Estimates for ideal, clean interfaces

Within ML-estimated r2SCAN+rVV10, a film of Pm-3m TbZn (100) on P63/mmc Zr (0001) is found to have a W_sep of 3.05 J/m².
a film of C2/m TaSb2 (10-1) on Pm-3m NbIr3 (111) was studied in ML-estimated r2SCAN+rVV10, where its W_sep equals 2.46 J/m².
a film of Pnma MgB4 (101) on F-43m BP (110) was studied in ML-estimated r2SCAN+rVV10, where its W_sep equals 2.21 J/m².
Within ML-estimated r2SCAN+rVV10, a film of P42/mnm TaO2 (100) on Fm-3m TbAs (100) is found to have a W_sep of 0.91 J/m².
Within ML-estimated r2SCAN+rVV10, a film of R-3m NiCl2 (0001) on I4/mmm Bi2O2Se (101) is found to have a W_sep of 0.29 J/m².
a film of Pm-3m HfRu (111) on P4/nmm BaHBr (001) was studied in ML-estimated r2SCAN+rVV10 (remark: this method failed a lab check: work of separation), where its W_sep equals 0.8 J/m².
Within ML-estimated r2SCAN+rVV10, a film of F-43m ZnS (110) on C2/c LuNbO4 (010) is found to have a W_sep of 0.49 J/m².
Within ML-estimated r2SCAN+rVV10, a film of F-43m ZnS (111)A on F-43m GaP (111)B is found to have a W_sep of 2.24 J/m².
a film of P63/mmc K3Sb (10-10) on Fm-3m PbSe (110) was studied in ML-estimated r2SCAN+rVV10, where its W_sep equals 0.57 J/m².
Fm-3m Fe3Si(110) on Fm-3m Co2FeAl(110) was studied in ML-estimated r2SCAN+rVV10, where its W_sep equals 5.12 J/m².
a film of Fm-3m Mg2Si (111) on F-43m GaSb (111)B was studied in ML-estimated r2SCAN+rVV10, where its W_sep equals 1.16 J/m².
Within ML-estimated r2SCAN+rVV10, a film of P-3m1 Ag2F (01-11) on Pna21 ZnCl2 (100) (remark: this method failed a lab check: work of separation) is found to have a W_sep of 0.85 J/m².
Within ML-estimated r2SCAN+rVV10, a film of Im-3m Fe (111) on P6/mmm YGa2 (11-20) is found to have a W_sep of 3.55 J/m².
a film of Pm-3m YPt3 (110) on Pm-3m PbTiO3 (100) was studied in ML-estimated r2SCAN+rVV10 (remark: this method failed a lab check: work of separation), where its W_sep equals 1.93 J/m².
a film of P21/c MoO2 (10-1) on I4/m Ti5Te4 (100) was studied in ML-estimated r2SCAN+rVV10, where its W_sep equals 1.66 J/m².
a Ti (0001)/α-silicon nitride-structured Si3N4 (10−10) stack was studied in ML-estimated r2SCAN+rVV10 (remark: this method failed its lab check), where its W_sep equals 3.93 J/m².
Within ML-estimated r2SCAN+rVV10, a film of Pm-3m HoMg (110) on Pm-3m Rb3AuO (100) (remark: this method failed a lab check: work of separation) is found to have a W_sep of 1.24 J/m².
P4/mmm FePd(101) on Fm-3m CaO(100) was studied in ML-estimated r2SCAN+rVV10 (remark: this method failed a lab check: work of separation), where its W_sep equals 0.91 J/m².
a film of Pm-3m BaSnO3 (100) on Fm-3m PrN (100) was studied in ML-estimated r2SCAN+rVV10, where its W_sep equals 1.71 J/m².
a film of P63/mmc Hf (10-11) on Pnma PtGe (101) was studied in ML-estimated r2SCAN+rVV10, where its W_sep equals 4.05 J/m².
Within ML-estimated r2SCAN+rVV10, I41/amd Sn(100) on Pm-3m YbIn(100) is found to have a W_sep of 1.79 J/m².
Within ML-estimated r2SCAN+rVV10, a Be (0001)/SnO2 (100) stack (remark: this method failed a lab check: a work of adhesion's change between two substrates) is found to have a W_sep of 3.05 J/m².
a film of Fd-3m MgSc2S4 (100) on Fm-3m RbBr (100) was studied in ML-estimated r2SCAN+rVV10, where its W_sep equals 0.3 J/m².
P63/mmc Ti(10-10) on Pm-3m HfIr3(100) was studied in ML-estimated r2SCAN+rVV10, where its W_sep equals 6.53 J/m².